Predictions of a model fitted to DFT for possibly hypothetical materials (not simulated directly)

Compound	Symmetry	Case	Functional	Remark	Result
PbSeO3	Pnma	O vacancy, in the growth that favours it most	ML-r2SCAN with HSE06 band edges	further charges may be stable	formation energy with Fermi level in mid gap 1.1 eV
RbNaSbW2O12	P212121	O vacancy, in the growth that favours it most	ML-r2SCAN with HSE06 band edges	further charges may be stable	formation energy with Fermi level in mid gap 0.5 eV
orthorhombic HgGeTe2	#31	Li replacing Ge, in the growth regime where the defect forms most readily	ML-r2SCAN+rVV10 with HSE06 band edges	further charges may be stable	formation energy with Fermi level in mid gap 0.0 eV
ekanite (Ca2ThSi8O20)	-	Al replacing Si, in the growth regime where the defect forms most readily	ML-r2SCAN with HSE06 band edges	further charges may be stable	formation energy with Fermi level in mid gap 0.3 eV
Bi2MoO6	Aea2	Pd on Bi's site	an ML model of the study of a defect (r2SCAN, against HSE06's band edges)	further charges may be stable	defect's formation energy in mid-gap, under the growth that favours it 1.8 eV
rhombohedral YOF	#166	H interstitial, in the growth regime where the defect forms most readily	ML-r2SCAN with HSE06 band edges	further charges may be stable	formation energy with Fermi level in mid gap 1.6 eV
monoclinic Cs3CePu2Te6	#12	Ce-on-Cs antisite, in the growth regime where the defect forms most readily	ML-r2SCAN+rVV10 with HSE06 band edges	further charges may be stable	formation energy with Fermi level in mid gap 0.9 eV
monoclinic C16H14MnN8	#14	La replacing Mn, in the growth regime where the defect forms most readily	ML-r2SCAN+rVV10 with HSE06 band edges	further charges may be stable	formation energy with Fermi level in mid gap 2.1 eV
monoclinic NdGeBO5	#14	P interstitial	an ML model of the study of a defect (r2SCAN, against HSE06's band edges)	further charges may be stable	defect's formation energy in mid-gap, under the growth that favours it 5.1 eV
trigonal Pb2AtBr3	#156	Br monovacancy, in the growth regime where the defect forms most readily	ML-r2SCAN+rVV10 with HSE06 band edges	further charges may be stable	formation energy with Fermi level in mid gap 0.6 eV
tetragonal Ga16Al15BAs32	#121	Ta replacing B, in the growth regime where the defect forms most readily	ML-r2SCAN with HSE06 band edges	further charges may be stable	formation energy with Fermi level in mid gap 2.0 eV
monoclinic Mg2Cd2TeSe3	#5	Ba interstitial, in the growth regime where the defect forms most readily	ML-r2SCAN+rVV10 with HSE06 band edges	further charges may be stable	formation energy with Fermi level in mid gap 2.1 eV
rhombohedral Bi6MoO12	#148	H interstitial	an ML model of the study of a defect (r2SCAN, against HSE06's band edges, with one trapped carrier's self-interaction removed)	further charges may be stable	defect's formation energy in mid-gap, under the growth that favours it 0.0 eV
tetragonal Ga2AsSb	#115	native As interstitial, in the growth regime where the defect forms most readily	ML-r2SCAN with HSE06 band edges	further charges may be stable	formation energy with Fermi level in mid gap 3.0 eV
tetragonal Cd2TeSe	#122	Cu interstitial, in the growth regime where the defect forms most readily	ML-r2SCAN+rVV10 with HSE06 band edges	further charges may be stable	formation energy with Fermi level in mid gap 0.8 eV
orthorhombic Sr2Ga2O5	#46	Cl replacing O, in the growth regime where the defect forms most readily	ML-r2SCAN with HSE06 band edges	further charges may be stable	formation energy with Fermi level in mid gap 1.5 eV
orthorhombic Be7P3ON9	#25	native Be interstitial, in the growth regime where the defect forms most readily	ML-r2SCAN with HSE06 band edges	further charges may be stable	formation energy with Fermi level in mid gap 4.4 eV
Sc2TiO5	Cmc21	Ce on Sc's site	an ML model of the study of a defect (r2SCAN, against HSE06's band edges)	further charges may be stable	defect's formation energy in mid-gap, under the growth that favours it 0.4 eV
BaP2O6	C2/c	C on O's site, in the growth that favours it most	ML-r2SCAN with HSE06 band edges	further charges may be stable	formation energy with Fermi level in mid gap 3.9 eV
defect chalcopyrite MgGa2Se4	-	Ga-on-Mg antisite, in the growth regime where the defect forms most readily	ML-r2SCAN with HSE06 band edges	further charges may be stable	formation energy with Fermi level in mid gap -0.1 eV
cubic TiFeRuSi	#216	Co replacing Ti, in the growth regime where the defect forms most readily	ML-r2SCAN with HSE06 band edges	further charges may be stable	formation energy with Fermi level in mid gap 0.8 eV
Sr2ZrO4	I4/mmm	interstitial Sr, in the growth that favours it most	ML-r2SCAN with HSE06 band edges	further charges may be stable	formation energy with Fermi level in mid gap 0.1 eV
monoclinic TlInS2	#15	Cd replacing In	an ML model of the study of a defect (r2SCAN+rVV10, against HSE06's band edges)	further charges may be stable	defect's formation energy in mid-gap, under the growth that favours it 0.0 eV
orthorhombic Sr3ZrO5	#71	O-on-Sr antisite, in the growth regime where the defect forms most readily	ML-r2SCAN with HSE06 band edges	further charges may be stable	formation energy with Fermi level in mid gap 1.9 eV
orthorhombic RbLiHfS3	#63	H interstitial	an ML model of the study of a defect (r2SCAN, against HSE06's band edges)	further charges may be stable	defect's formation energy in mid-gap, under the growth that favours it 1.1 eV
cubic SrSc2S4	#227	Fe interstitial	an ML model of the study of a defect (r2SCAN+rVV10, against HSE06's band edges)	further charges may be stable	defect's formation energy in mid-gap, under the growth that favours it 1.2 eV
orthorhombic BeGeP2	#33	H interstitial	an ML model of the study of a defect (r2SCAN, against HSE06's band edges)	further charges may be stable	defect's formation energy in mid-gap, under the growth that favours it 2.0 eV
monoclinic PdSiSe3	#12	H interstitial	an ML model of the study of a defect (r2SCAN+rVV10, against HSE06's band edges, with one trapped carrier's self-interaction removed)	further charges may be stable	defect's formation energy in mid-gap, under the growth that favours it 1.3 eV
tetragonal Li2CdSnTe4	#121	F interstitial	an ML model of the study of a defect (r2SCAN, against HSE06's band edges)	further charges may be stable	defect's formation energy in mid-gap, under the growth that favours it 1.5 eV
CsYO2	R-3m	interstitial Cs, in the growth that favours it most	ML-r2SCAN with HSE06 band edges	further charges may be stable	formation energy with Fermi level in mid gap 4.6 eV
MgBeSn2P4	I-4	Co on Mg's site, in the growth that favours it most	ML-r2SCAN with HSE06 band edges	further charges may be stable	formation energy with Fermi level in mid gap 1.5 eV
monoclinic BaV2O6	#15	native O interstitial, in the growth regime where the defect forms most readily	ML-r2SCAN with HSE06 band edges	further charges may be stable	formation energy with Fermi level in mid gap 2.0 eV